{"formula": "InBP2Se8", "sg": "P222", "xc": "ML-hybrid DFT (HSE06)", "predicted band gap [eV]": 2.44}
{"formula": "Cs2AlH5", "sg": "P4/mmm", "xc": "ML-hybrid DFT (HSE06)", "predicted band gap [eV]": 3.18}
{"formula": "Co3K2F8", "sg": "C2/m", "xc": "ML-hybrid DFT (HSE06)", "predicted band gap [eV]": 4.78}
{"formula": "Y2SrP2N6", "sg": "P2_1", "xc": "ML-hybrid DFT (HSE06)", "predicted band gap [eV]": 3.50}
{"formula": "Au2Sr", "sg": "P6_3/mmc", "xc": "ML-hybrid DFT (HSE06)", "predicted band gap [eV]": 0.00}
{"formula": "Li2NbGa6CuO12", "sg": "Pmn21", "xc": "ML-hybrid DFT (HSE06)", "predicted band gap [eV]": 1.73}
{"formula": "BeBaO2", "sg": "P3_121", "xc": "ML-hybrid DFT (HSE06)", "predicted band gap [eV]": 5.51}
{"formula": "Ca2GeWO6", "sg": "P422", "xc": "ML-hybrid DFT (HSE06)", "predicted band gap [eV]": 1.62}